Estimates, from a fitted model

Columns: ML-estimated optical refractive index; ML-estimated band gap energy [electronvolts]; ML-estimated thermal conductivity [W/m·K]; ML-estimated formation enthalpy [eV per atom]; ML-estimated volume modulus [gigapascals]
Rb2Cr3Cd2Sb2O15 is 1.94 2.19 1.94 -1.81 41.6
KCuBr3 is 1.87 1.83 0.72 -1.12 15.2
BaBrO2Pr is 1.97 4.62 1.80 -3.27 64
CdClF is 1.76 5.61 1.95 -1.89 49.2
Yb2Cd2O5 is 2.06 3.60 3.80 -2.65 133
PbW0.4Se0.6O4 is 2.10 3.85 1.03 -1.41 64
potassium tetrachloroborate is 1.56 7.15 1.11 -1.58 10.4
Tl3RbMgF6 is 1.72 4.52 0.66 -2.49 32.8